Rough figures, taken from calculations and perturbed at random.

Based on approximate r²SCAN, the segregation energy at the deepest site for Ca in an hcp Co matrix (T = 450 K) is estimated at about -1.40 eV.
The approximate HSE06+SOC result for the hole barrier from the first layer into the second of Hg0.125Mg0.875Se0.625Te0.375/Hg0.4375Cd0.5625Se0.75Te0.25 on CdSe(001) is about -0.56 eV.
If you need the segregation energy (from the interior of Si0.5Ge0.5) for interstitial Br at the Si0.5Ge0.5/Si(111) interface (1.95×10¹⁴ per cm²) (remark: another sort of site lies lower; the alloy is an ordered stand-in), approximate HSE gives -0.01 eV.
The approximate r²SCAN value of the segregation energy at the deepest site for O in hcp Co at 450 K is about -0.4 eV.
Q: What is the approximate r2SCAN (Ansatz, on VASP's structure, k points: 4) segregation energy from the bulk for As_Ge on the film side of the a-Ti0.33(Si,Ge)0.67/Si0.5Ge0.5 contact (sample 2, site 5, neighbors: 5 Ti + 1 Ge + 1 Si)? A: -1.0 eV.
Question: For 1L WS2 in contact with Mg(10-10), what is the unrelaxed work of separation in approximate r2SCAN+rVV10? Answer: 0.13 J/m².
Approximate r²SCAN | interstitial vanadium diffusion in diamond-cubic carbon (neutral, unpaired electrons: 1) | migration barrier (in all three dimensions) | 1.5 eV
